Estimates, from a fitted model

Columns: ML-estimated volume per atom [Å³]; ML-estimated tensile modulus [GPa]; ML-estimated energy of formation [eV/at.]
BaNiP is 22.3 90 -0.93
AlAg9S2Cl6 (space group P21/c) is 21.5 23 -0.61
Zr3Mn3O is 15.50 180 -0.95
VCoHPbO5 is 12.35 76 -1.68
TlGe$_3$PbS$_6$ is 24.3 39 -0.45
GeH$_{12}$O$_4$F$_8$ is 9.07 23 -1.61
Sr$_2$LuTiO$_6$ (space group Fm$\bar{3}$m, No. 225) is 13.22 220 -3.50
LiV$_2$As$_3$O$_{12}$ is 12.16 110 -1.89
NaPrBaS$_3$ is 26.7 65 -2.15
Rb$_2$SiPb is 38.5 17 -0.20
Cs$_5$PrNi$_2$N$_{12}$O$_{24}$ is 14.60 38 -0.88
AlBr$_4$ is 35.0 9 -1.19
NaAlNiF6 is 11.57 100 -3.16
CaLaO$_2$(BrO$_3$) is 15.24 90 -2.17
CsH$_4$C$_4$I$_2$ClO$_3$ is 18.38 13 -0.70
KPr$_2$Ag$_3$Se$_5$ is 25.9 56 -1.28
NdW$_2$O$_9$ is 15.09 90 -2.51
Ba$_2$FeSe$_2$ClO$_7$ is 17.10 61 -2.01
TeSbI$_3$F$_6$ is 25.0 17 -1.50
YCr$_2$Ge$_2$Sn is 17.92 130 -0.41
Ni$_5$SiB$_2$ is 9.59 240 -0.41
B$_{0.6}$O$_{0.4}$ is 9.01 190 -1.63
Tm5S4Si14 is 18.62 150 -0.73
Na$_2$H$_6$PtC$_4$B$_{3.88}$N$_{0.12}$O$_3$ is 11.52 38 -0.84